Throughout this document, values are a machine-learned model's estimates of what the named functional would produce, not calculations or measurements. Some random noise has been added.

The association energy (energy released on pairing, with all species neutral) that ML-predicted HSE06 assigns to Nb at a site normally held by Ga and interstitial Ag in adjacent positions in the zinc-blende GaP lattice is 1.0 eV.
The predicted dopant segregation energy (best interface site relative to the semiconductor interior, negative if the interface is preferred) for one S atom in place of a host Si atom at the buried interface of V3Ge (relaxed from COD 1538974)-covered SiGe(110) (remark: an idealized interface), using ML-predicted r2SCAN, is about -2.5 eV.
For a vacancy on the S sublattice with substitutional Zr on the W site as its nearest neighbour in WS2 (P63/mmc), the ML-predicted HSE06 pair binding energy (energy of the isolated neutral defects minus that of the neutral pair) is about 0.12 eV.
At the ML-predicted HSE06 level, the total binding energy (energy released on assembling the neutral cluster from isolated neutral defects) for a cluster of one Mg and two N substituted next to a vacancy in Ge (Fd-3m) is 4.4 eV.
If you need the binding energy (neutral pair relative to its separate neutral parts, positive if bound) for one Bi atom in place of a host Si atom immediately neighbouring substitutional Bi on the Si site in α-quartz SiO2, ML-predicted HSE06 gives 2.4 eV.
As for B at a site normally held by Si sitting between the Mo3Ge (A15) film and the SiGe(110) surface (remark: an idealized interface), the segregation energy per dopant atom with ML-predicted r2SCAN comes out at -1.1 eV.
Based on ML-predicted r2SCAN, the relaxed separation energy per unit area for Cu(111) on β-gallia-type Ga2O3(100) with B impurities at 1.1e15 cm⁻² between them (remark: not checked against measurements) is estimated at about 0.38 J/m2.
Here the overall cluster binding energy (all species neutral, positive when more stable than the fully separated parts) for the Zn3SbV complex in silicon is given by ML-predicted HSE06 as 7.36 eV.
Based on ML-predicted HSE06, the pairwise binding energy for the nearest-neighbour configuration of a single F interstitial and the Co interstitial in Ge (Fd-3m) (remark: all defects neutral) is estimated at about 1.2 eV.
The short answer is that the ML-predicted r2SCAN segregation energy per dopant atom for B at a site normally held by Ge at the junction of Sb (arsenic type) and Ge(001) (remark: an idealized interface) is -1.0 eV.
Entry for the Pt interstitial where LaB6 (relaxed from COD 2104747) meets Si(001) (remark: an idealized interface): ML-predicted r2SCAN best-site segregation energy = -2.7 eV.
At the ML-predicted r2SCAN level, the impurity-modified work of separation for the Ag(111)/ZrN(001) (rock salt structure) interface with 6.7 atoms/nm² of C (remark: not checked against measurements) is 0.9 J/m².
ML-predicted r2SCAN predicts the best-site segregation energy for an interface between LaIr2 and Si(110) containing Sb at a site normally held by Si (remark: an idealized interface) to be about -1.2 eV.
